{"compound": "amorphous Te₀.₅₁Si₀.₄₉", "method": "an ML model of a learned potential", "density [g/cm³]": 4.06}
{"compound": "LaZn on ZnO(000-1)", "method": "ML-r2SCAN with HSE06 band edges", "remark": "this method failed a lab check", "electron barrier [eV]": -0.12}
{"compound": "MgCu₂SiTe₄", "space_group": "I-42m", "system": "H interstitial defect (Hᵢ), in the growth environment that most promotes this defect", "method": "ML-r2SCAN+rVV10 with HSE06 band edges", "remark": "further charges may be stable", "formation energy with Fermi level in mid gap [eV]": 1.50}
{"compound": "Xe(110) [Fm-3m]/AlTaO₄(010) [Pbcn] interface", "method": "ML-r2SCAN+rVV10 with HSE06 band edges", "valence offset (film less substrate) [eV]": -0.58}
{"compound": "Cu₂HgSiTe₄(001) [I-42m] covered by Sc₂S₃(001) [Fddd]", "method": "ML-r2SCAN+rVV10", "remark": "this method failed a lab check", "work of separation [J/m²]": 0.58}
{"compound": "RuGa on Ge(001)", "method": "ML-r2SCAN with HSE06 band edges", "remark": "this method failed a lab check", "electron barrier [eV]": 0.65}
{"compound": "CrTaMoO6", "space_group": "C2/c", "method": "ML-PBEsol+U", "remark": "without LO-TO splitting", "top optical phonon [cm⁻¹]": 778}
{"compound": "(2 1 0)-oriented NiTiSi surface", "space_group": "Pnma", "method": "ML-BEEF-vdW, on RPBE's structures", "adsorption energy of S by BEEF-vdW [eV]": -2.17}
{"compound": "Sr4O3F2", "space_group": "R-3m", "method": "ML-DFT-r2SCAN", "hole mass [m_e]": 5.2}
{"compound": "ThLaC", "space_group": "P3m1", "method": "ML-DFT-r2SCAN", "energy of formation [eV per atom]": -0.24}
{"compound": "amorphous Si₀.₇Sc₀.₂₅Ti₀.₀₅O₁.₈₈", "method": "an ML model of a learned potential", "density [g/cm³]": 2.50}
{"compound": "AgAlTe₂(110) [I-42d] covered by Si(111) [Fd-3m]", "method": "ML-r2SCAN+rVV10", "remark": "this method failed a lab check", "work of separation [J/m²]": 1.40}
{"compound": "a-Sc₀.₈Y₀.₂O₁.₅/ML MoSe₂ heterojunction", "method": "ML-r2SCAN with hybrid band edges", "remark": "a learned potential made the glass; this method failed a lab check", "electron barrier [eV]": 2.62}
{"compound": "VIn₂RbSe₄", "space_group": "I-42m", "method": "ML-r2SCAN+rVV10", "hole mass [m_e]": 0.78}
{"compound": "palladium", "space_group": "Fm-3m", "system": "dilute Mo impurity", "method": "ML-DFT-r2SCAN", "heat of solution from its element [eV]": -0.71}
{"compound": "CdS(110) [F-43m] contacted by Ta₂Te₃(20-1) [C2/m]", "method": "ML-r2SCAN+rVV10 with HSE06 band edges", "remark": "this method failed a lab check", "electron barrier [eV]": 0.54}
{"compound": "IrCo₅Zr₆", "space_group": "Cmmm", "method": "ML-DFT-r2SCAN", "energy of formation [eV per atom]": -0.43}
{"compound": "ML α-In₂Se₃ (octahedral In down) supported on HfSiS", "method": "ML-r2SCAN+rVV10", "unrelaxed work of separation [J/m²]": 0.33}
{"compound": "(1 0 5)-oriented SnNb₂HfH₆ surface", "space_group": "I4/mmm", "method": "ML-DFT-r2SCAN", "work function [eV]": 4.17}
{"compound": "IrIn₈O₈", "space_group": "Fm-3m", "method": "ML-DFT-r2SCAN", "predicted band gap [eV]": 0.00}
{"compound": "film of Zr₂Rh on AlAs(110)", "method": "ML-DFT-r2SCAN", "interface energy [J/m²]": 0.15}
{"compound": "(1 1 0)-oriented Ba₂Mg₂As₂O surface", "space_group": "I4/mmm", "system": "from the bulk band edges", "method": "ML-DFT-HSE06", "ionization potential [eV]": 3.18}
{"compound": "(1 0 0)-oriented SnLiNaSiTe₄ surface", "space_group": "I-4", "method": "ML-r2SCAN+rVV10", "ionization potential [eV]": 5.17}
{"compound": "GaAs0.25P0.75/In0.0625Al0.9375As on GaAs0.6875Sb0.3125(001)", "method": "ML-HSE06 + SOC", "remark": "this method failed a lab check", "electron barrier from the first layer into the second [eV]": 0.17}